These calculated values have been blurred a little, so none is exact

Q: What does approximate HSE06 give for a nearest-neighbor pair of a H atom at an interstitial site and Ca at an Y site in C-type Y2O3?
A: The fixed-charge binding energy (q = -2) is -0.26 eV.

Q: What does approximate HSE06 give for substitutional Si on the Al site next to Zr occupying one Al site in wurtzite AlN?
A: The pair binding energy (Si_Al(+1) + Zr_Al(+1) → Si_Al–Zr_Al(+2)) is -0.69 eV.

Task: estimate the approximate HSE06 result for the 1NN complex of Al substituting for Si with an interstitial H atom in 4H-SiC.
Answer: complex binding energy, Al_Si(-1) + H_i(+1) → Al_Si–H_i(0) 1.12 eV

Q: What does approximate HSE06 give for F occupying one O site with C substituting for O as its nearest neighbour in bixbyite In2O3 (space group Ia-3)?
A: The binding energy (positive if they attract) (between neutral defects) is 0.11 eV.

Task: estimate the approximate HSE06 result for a complex of a P atom occupying a Si site and Sn on the Si site in alpha-quartz SiO2.
Answer: E_B (neutral) 1.42 eV

Q: What does approximate HSE06 give for a F_i interstitial beside a P_Si substitution in SiGe, ordered as zinc blende (the real alloy is random) (remark: P_Si(+1) can rearrange into a lower defect; F_i can rearrange into a lower defect)?
A: The binding energy of the 0 complex is 0.28 eV.

Q: What does approximate HSE06 give for Mn substituting for Ga beside In substituting for Ga in wurtzite GaN?
A: The association energy for In_Ga(0) + Mn_Ga(+1) → In_Ga–Mn_Ga(+1) is 0.14 eV.

Q: What does approximate HSE06 give for Se on Si's site next to interstitial N in diamond cubic Si?
A: The equilibrium binding energy at the valence band's top is 0.79 eV.

Q: What does approximate HSE06 give for the C_Al-C_Al pair in α-Al2O3?
A: The binding energy (positive if they attract) (C_Al(+1) + C_Al(+2) → C_Al–C_Al(+3)) is 1.35 eV.

Task: estimate the approximate HSE06 result for the Mg_Sc-N_O pair in C-type Sc2O3.
Answer: binding energy (positive if they attract) (Mg_Sc(-1) + N_O(+4) → Mg_Sc–N_O(+3)) 1.6 eV

Task: estimate the approximate HSE06 result for Mg on Ga's site next to Sn on Ga's site in β-Ga2O3.
Answer: neutral complex dissociation energy 3.51 eV

Q: What does approximate HSE06 give for the N_O substitutional defect with the Ti-on-Hf substitution as its nearest neighbour in polar orthorhombic HfO2 (space group Pca21) (remark: the host may rearrange around N_O–Ti_Hf(+5); the host may rearrange around N_O(+5); N_O(+5) may not be converged)?
A: The energy gain upon N_O(+5) + Ti_Hf(0) → N_O–Ti_Hf(+5) is 1.84 eV.